Machine-learning estimates, not calculations

1. Im-3m Mo(100) on R-3m RbLaS2(0001): surrogate r²SCAN+rVV10 (remark: this method failed a lab check: work of separation) interface separation energy 0.22 J/m2
2. Pt(111)/PrMg(110) stack: surrogate r²SCAN+rVV10 interface separation energy 4.14 J/m2
3. Pm-3m ScAl3(111) on R-3m B13C2(0001): surrogate r²SCAN+rVV10 interface separation energy 3.65 J/m2
4. Ni₃Ge(110)/Fe₃Si(110) stack: surrogate r²SCAN+rVV10 interface separation energy 4.59 J/m2
5. SrMg(110)/TaN(101̄0) (P6̄m2) stack: surrogate r²SCAN+rVV10 interface separation energy 1.95 J/m2
6. CoPt(101)/TiSi₂(021) (Cmcm) stack: surrogate r²SCAN+rVV10 interface separation energy 3.73 J/m2
7. Pna21 CdP2(010) on P2/c ScNbO4(010): surrogate r²SCAN+rVV10 interface separation energy 0.55 J/m2
8. SrNb₄O₆(001)/δ-NbN(100) stack: surrogate r²SCAN+rVV10 interface separation energy 1.29 J/m2
9. CuAl₂(110)/CsF(110) stack: surrogate r²SCAN+rVV10 (remark: this method failed a lab check: work of separation) interface separation energy 0.91 J/m2
10. TaTe₂(201̄)/Rh(100) stack: surrogate r²SCAN+rVV10 interface separation energy 1.91 J/m2
11. YZn(110)/Mo₃Ge(100) stack: surrogate r²SCAN+rVV10 interface separation energy 3.19 J/m2
12. Ag(111)/Ta₅B₆(010) stack: surrogate r²SCAN+rVV10 interface separation energy 2.86 J/m2
13. V₃B₄(112)/Ti₃SiC₂(0001) stack: surrogate r²SCAN+rVV10 interface separation energy 5.1 J/m2
14. Al(100)/SrY₂O₄(001) stack: surrogate r²SCAN+rVV10 (remark: this method failed a lab check: work of separation) interface separation energy 1.3 J/m2
15. TlAgTe(100)/PrOI(001) stack: surrogate r²SCAN+rVV10 interface separation energy 0.21 J/m2
16. Ir(111)/TaP(101) stack: surrogate r²SCAN+rVV10 interface separation energy 4.64 J/m2